Surrogate-model predictions

Calculations on Mg migration by the vacancy mechanism in SiC (P63mc) (4H, on C's site, paired with a vacancy of C, charge -3) with ML-estimated HSE06 yield a migration barrier of 3.96 eV.
Calculations on diffusion of interstitial Sn in zinc-blende cadmium telluride (+4 charge state) with ML-predicted HSE06 yield a migration barrier of 1.38 eV.
Calculations on vacancy-assisted diffusion of substitutional Ga on Zr sites in tetragonal zirconia (-5 charge state) with ML-r2SCAN yield a migration barrier of 2.76 eV.
With ML-predicted r2SCAN, we obtain for H migration by the interstitial mechanism in In2O3 (Ia-3) (bixbyite, charge -1) a migration barrier of 1.43 eV.
With ML-predicted r2SCAN, we obtain for vacancy-assisted diffusion of substitutional F on As sites in zinc-blende gallium arsenide (+3 charge state) a migration barrier of 2.25 eV.
With ML-estimated r2SCAN, we obtain for Nb migration by the interstitial mechanism in Al2O3 (C2/m) (θ-phase, charge +5) a migration barrier of 2.13 eV.
Calculations on Ru migration by the interstitial mechanism in HfO2 (P21/c) (monoclinic, charge +1) with estimated r2SCAN yield a migration barrier of 3.1 eV.
With ML-predicted r2SCAN, we obtain for vacancy-assisted diffusion of substitutional Cu on Be sites in wurtzite beryllium oxide (-3 charge state) a migration barrier of 1.81 eV.
With ML-HSE06, we obtain for diffusion of interstitial B in ordered zinc-blende InGaAs2 (-1 charge state) a migration barrier of 1.03 eV.
Calculations on diffusion of interstitial Y in rock-salt magnesium oxide (+3 charge state) with ML-r2SCAN yield a migration barrier of 2.9 eV.
With surrogate r2SCAN, we obtain for Ta migration by the interstitial mechanism in Y3Al5O12 (Ia-3d) (garnet, charge +2) a migration barrier of 1.26 eV.
Calculations on vacancy-assisted diffusion of substitutional Si on Zn sites in zinc-blende ZnSe (-2 charge state) with estimated r2SCAN yield a migration barrier of 1.71 eV.